Estimates from a network trained on simulations for real and hypothetical materials (not calculations).

At the ML-r²SCAN level, a Co₅Fe₃(111) slab (space group C2) shows an E_vac − E_F of 4.45 eV.
According to ML-r2SCAN+rVV10, MoSi₂(110)/ML SnS₂ has an ideal work of separation (unrelaxed) of 2.64 J/m².
According to ML-r2SCAN+rVV10, SnRbSbTe₃ (space group P2₁/m) has a conduction-band effective mass of 0.266 m_0.
According to ML-PBEsol, Hf₃B₂N₆ (space group R3̄m) has a K_0 of 209 GPa.
According to ML-r2SCAN+rVV10, 2L-SnBi₂S₄ (remark: this method failed a lab check) has a work of separation W_sep of 0.280 J/m².
According to ML-r2SCAN+rVV10, Cu₂HgSiTe₄(001)/RbAlF₄(001) (remark: this method failed a lab check) has a W_sep of 0.15 J/m².
According to ML-r²SCAN, non-crystalline Hf₀.₃₈Zr₀.₃₆Si₀.₁₄Ti₀.₁₂O₂ (remark: a learned potential made the glass) has an ε_s of 18.4.
At the ML-r2SCAN+U level, Si and V on each other's sites in VSiO₉Ni₂ (space group P4/ncc) (charge: 0) shows an energy required to interchange two atoms on nearby lattice sites of 1.73 eV.